Estimates from a network trained on simulations.

Crystal, Space group, Case, Theory, Migration energy [eV]
SmGaRh2O6, P312, "Rh migration by the vacancy mechanism, charge: 2, path: the easiest", ML-r2SCAN on a learned potential's paths, 2.25